Task: estimate the ML model of a dielectric-dependent hybrid + SOC result for the NaSb0.75Ta0.25O3–potassium tantalate heterointerface, (001) orientation, at the in-plane lattice constant of AgNbO3 (remark: this method failed a lab check).
Answer: valence band lineup (NaTa0.25Sb0.75O3 measured from KTaO3) -0.38 eV

Q: What does an ML model of a dielectric-dependent hybrid + SOC give for the SrTi0.25Hf0.75O3–calcium stannate heterointerface, (001) orientation, at the in-plane lattice constant of PbZr0.5Hf0.5O3 (remark: this method failed a lab check)?
A: The valence band lineup (SrHf0.75Ti0.25O3 measured from CaSnO3) is 0.43 eV.

Task: estimate the ML model of a dielectric-dependent hybrid + SOC result for β-Al0.5Ga1.5O3/β-Al1.25Ga0.75O3 on β-Al0.5Ga1.5O3(−201) (remark: this method failed a lab check).
Answer: valence band lineup (β-Al0.5Ga1.5O3 measured from β-Al1.25Ga0.75O3) 0.26 eV

Task: estimate the ML model of a dielectric-dependent hybrid + SOC result for the BiSc0.5Al0.5O3–lead titanate heterointerface, (001) orientation, at the in-plane lattice constant of SrSn0.75Ti0.25O3 (remark: this method failed a lab check).
Answer: valence band lineup (BiAl0.5Sc0.5O3 measured from PbTiO3) -0.51 eV